Estimated by a model fitted to DFT

{"compound": "α-calcium difluoride", "system": "substitutional Zn on the Ca site next to substitutional Ga on the Ca site", "method": "surrogate HSE06", "pair binding energy for EF at the CBM (energy released on pairing) [eV]": -0.09}
{"compound": "α-tin(II) oxide", "system": "substitutional Si on the Sn site next to substitutional K on the Sn site", "method": "ML-estimated HSE06", "pair binding energy for neutral defects (energy released on pairing) [eV]": 0.43}
{"compound": "diamond cubic elemental silicon", "system": "interstitial Mn atom next to an interstitial K atom", "method": "surrogate HSE06", "pair binding energy for (K_i–Mn_i)^{••} from K_i^{•} + Mn_i^{•} (energy released on pairing) [eV]": 0.01}
{"compound": "cubic boron monoarsenide", "space_group": "F-43m", "system": "substitutional Zn on the B site next to substitutional Mg on the B site", "method": "ML-HSE06", "pair binding energy for (Mg_B–Zn_B)′′ from Mg_B′ + Zn_B′ (energy released on pairing) [eV]": -0.54}
{"compound": "zinc-blende SiGe", "system": "interstitial vanadium atom next to an interstitial O atom, ordered alloy", "method": "ML-estimated HSE06", "remark": "shallow levels aren't counted", "donor level (+/0) below Ec [eV]": 0.15}
{"compound": "HfO2", "space_group": "Pca21", "system": "C on Hf's site next to I on O's site", "method": "surrogate HSE06", "pair binding energy for Fermi level at the host's own trapped hole's level (energy released on pairing) [eV]": 2.26}
{"compound": "ZB gallium monoarsenide", "system": "interstitial F atom next to substitutional Si on the Ga site", "method": "estimated HSE06", "pair binding energy for neutral defects (energy released on pairing) [eV]": 1.74}
{"compound": "alpha-aluminum(III) oxide", "system": "substitutional P on the O site next to substitutional N on the O site", "method": "ML-predicted HSE06", "pair binding energy for (N_O–P_O)′ from N_O′ + P_O^{×} (energy released on pairing) [eV]": 0.34}
{"compound": "wurtzite gallium mononitride", "space_group": "P63mc", "system": "substitutional Hf on the Ga site next to substitutional As on the N site", "method": "ML-HSE06", "pair binding energy for (As_N–Hf_Ga)^{••} from As_N^{•} + Hf_Ga^{•} (energy released on pairing) [eV]": -0.53}
{"compound": "wurtzite aluminium nitride", "space_group": "P63mc", "system": "interstitial Mn atom next to an interstitial H atom", "method": "surrogate HSE06", "remark": "shallow levels aren't counted", "acceptor level (0/−) below Ec [eV]": 1.26}
{"compound": "2H-moly disulfide", "system": "substitutional Re on the Mo site next to substitutional Ge on the Mo site", "method": "surrogate HSE06", "remark": "shallow levels aren't counted", "acceptor level (0/−) below Ec [eV]": 1.1}
{"compound": "zinc-blende indium monophosphide", "system": "substitutional Zr on the In site next to substitutional As on the P site", "method": "ML-estimated HSE06", "pair binding energy for (As_P–Zr_In)^{•} from As_P^{×} + Zr_In^{•} (energy released on pairing) [eV]": 0.01}
{"compound": "zirconium(IV) oxide", "space_group": "P42/nmc", "system": "Pd interstitial migration, tetragonal, +1 charge state", "method": "ML-HSE06", "migration barrier [eV]": 1.74}
{"compound": "4H-SiC", "space_group": "P63mc", "system": "Au on C's site next to interstitial F", "method": "ML-HSE06", "remark": "shallow levels aren't counted", "donor level (+/0) below Ec [eV]": 2.22}
{"compound": "β-Si3N4", "space_group": "P63/m", "system": "B on Si's site next to C on N's site", "method": "surrogate HSE06", "pair binding energy for neutral defects (energy released on pairing) [eV]": 1.9}
{"compound": "zinc-blende cadmium(II) telluride", "space_group": "F-43m", "system": "substitutional P on the Te site next to substitutional C on the Te site", "method": "ML-HSE06", "pair binding energy for (C_Te–P_Te)^{•} from C_Te^{×} + P_Te^{•} (energy released on pairing) [eV]": 0.89}
{"compound": "bixbyite In2O3", "space_group": "Ia-3", "system": "Li on In's site next to Li on In's site", "method": "surrogate HSE06", "remark": "shallow levels aren't counted", "triple acceptor level (2−/3−) above Ev [eV]": 2.05}
{"compound": "CuAu-I ordered GaInAs2", "system": "interstitial Mn atom next to substitutional P on the In site, ordered alloy", "method": "ML-predicted HSE06", "pair binding energy for neutral defects (energy released on pairing) [eV]": 0.85}
{"compound": "beta-gallium sesquioxide", "system": "substitutional Mg on the Ga site next to substitutional As on the O site", "method": "ML-HSE06", "remark": "shallow levels aren't counted", "transition level (2+/0) above Ev [eV]": 2.29}
{"compound": "indium gallium zinc oxide", "space_group": "P2/m", "system": "substitutional Li on the Zn site next to substitutional I on the O site, ordered alloy", "method": "surrogate HSE06", "pair binding energy for neutral defects (energy released on pairing) [eV]": 3.31}
{"compound": "hafnium(IV) silicate", "space_group": "I41/amd", "system": "substitutional W on the Si site next to substitutional La on the Hf site", "method": "estimated HSE06", "remark": "shallow levels aren't counted", "transition level (3−/4−) below Ec [eV]": 0.07}
{"compound": "cuprite (red copper oxide)", "system": "interstitial Be atom next to substitutional Re on the Cu site", "method": "surrogate HSE06", "pair binding energy for (Re_Cu–Be_i)^{••} from Re_Cu^{•} + Be_i^{•} (energy released on pairing) [eV]": -0.13}
{"compound": "hafnium zirconate", "space_group": "Pc", "system": "substitutional La on the Hf site next to substitutional B on the Hf site, ordered alloy", "method": "estimated HSE06", "remark": "shallow levels aren't counted", "transition level (2−/4−) above Ev [eV]": 5.47}
{"compound": "2H-tungsten(IV) selenide", "system": "substitutional O on the Se site next to substitutional Cu on the W site", "method": "ML-HSE06", "pair binding energy for (Cu_W–O_Se)′′′ from Cu_W′′′ + O_Se^{×} (energy released on pairing) [eV]": 0.22}